However they are worded, all statements below give machine-learned estimates of the named method's results, not calculations or measurements. Some random noise has been added.

Checked the ML-estimated r2SCAN+rVV10 relaxed separation work for MoO3(100) covered first with hydrogen at a coverage of 0.33 ML and then with Cu(111) (remark: this method failed a lab check: a work of adhesion's change between two substrates) and got 0.67 J m-2.
The work of separation (relaxed separated slabs minus the joined interface, per unit area, with the impurity on its preferred side) for the Sb(0001)/La2SiO5(100) interface with 11.4 atoms of fluorine per square nanometre (remark: this method failed a lab check: a work of adhesion's change between two substrates), according to ML-estimated r2SCAN+rVV10, is 1.29 J m-2.
Next is the interface between Al3Sc(111) and Ti-terminated TiB2(0001) containing fluorine at an areal density of 4.9 nm^-2 (remark: not checked against measurements), where ML-estimated r2SCAN puts the relaxed separation work at 1.2 J m-2.
For the relaxed separation work (lower of the values for leaving the impurity on the film or on the substrate) of a film of Cd(0001) on B-terminated NbB2(0001) with 5.2 atoms/nm² of carbon at the interface (remark: this method has passed no lab check, and failed one on pairs that react), ML-estimated r2SCAN+rVV10 yields 0.78 J m-2.
For Sb(0001) on Si-terminated CoSi(111) with a sheet density of 7.5e14 sulfur atoms per cm² trapped beneath the film (remark: not checked against measurements), the relaxed separation work (lower of the values for leaving the impurity on the film or on the substrate) expected from ML-estimated r2SCAN is 0.09 J m-2.
Question: For the Pt(111)/MgGa2O4(001) interface with oxygen impurities at 1.3e15 cm⁻² (remark: not checked against measurements), what is the relaxed interfacial work of separation in ML-estimated r2SCAN? Answer: 0.06 J m-2.
Method: ML-estimated r2SCAN; property: relaxed work of separation; structure: the Rh(111)/LiF(110) boundary decorated with boron at a dose of 6.4e14 cm^-2 (remark: not checked against measurements); value: 1.1 J m-2.
In the ML-estimated r2SCAN+rVV10 description of Ag(001) deposited over 1.0e15 atoms/cm² of aluminum on MoB2(10-14) (remark: this method has passed no lab check, and failed one on pairs that react), the work of adhesion (energy per area to part the interface into relaxed surfaces, leaving the impurity where the energy is lower) is about 2.71 J m-2.
Estimated work of adhesion (energy per area to part the interface into relaxed surfaces, leaving the impurity where the energy is lower) for Cu(111) in contact with Sr-terminated SrZrO3(101) across an interface containing 0.75 ML of aluminum (remark: not checked against measurements) (ML-estimated r2SCAN): about 1.7 J m-2.
For Ag(111) on Pd2Si(11-21) with carbon at an areal density of 4.7 nm^-2 trapped beneath the film (remark: this method has passed no lab check, and failed one on pairs that react), ML-estimated r2SCAN+rVV10 gives the separation energy per unit area (after relaxation, impurity kept on the side that minimizes the energy) as about 2.12 J m-2.
Note that the ML-estimated r2SCAN+rVV10 work of separation after relaxation for K(110) on TiAl-terminated Ti3AlC(001) with fluorine at a coverage of 1.43 ML where the two meet (remark: this method has passed no lab check, and failed one on pairs that react) is about 0.67 J m-2.
With ML-estimated r2SCAN+rVV10, the relaxed adhesion energy (work per area to split the interface, minimized over which surface keeps the impurity) for the Pd(111)/PdCoO2(01-12) boundary decorated with boron at an areal density of 1.9 nm^-2 (remark: this method has passed no lab check, and failed one on pairs that react) is about 2.2 J m-2.
Based on ML-estimated r2SCAN, the work of separation for Au(001)/Ni2B(112) with an amount of magnesium equivalent to 0.20 ML between film and substrate (remark: not checked against measurements) is estimated at about 2.2 J m-2.
In the ML-estimated r2SCAN+rVV10 description of the TiN(001)/Pd2Si(11-21) boundary decorated with 4.7 atoms/nm² of sulfur (remark: this method has passed no lab check, and failed one on pairs that react), the impurity-modified work of separation is 1.28 J m-2.
Turning to Sn(100) on ε-TaN-type TaN(10-11) with 6.3e14 sulfur atoms per square centimetre between them (remark: this method has passed no lab check, and failed one on pairs that react), the ML-estimated r2SCAN+rVV10 work of adhesion (energy per area to part the interface into relaxed surfaces, leaving the impurity where the energy is lower) amounts to about 0.7 J m-2.
Question: For La(111)/Ti2N(101) with boron at a dose of 4.4e14 cm^-2 between film and substrate (remark: not checked against measurements), what is the relaxed work of adhesion in ML-estimated r2SCAN? Answer: 2.5 J m-2.
Next is an overlayer of In(101) on HfC(001) with boron impurities at 3.4e14 cm⁻² at the buried interface (remark: not checked against measurements), where ML-estimated r2SCAN puts the relaxed separation energy per unit area at 1.5 J m-2.
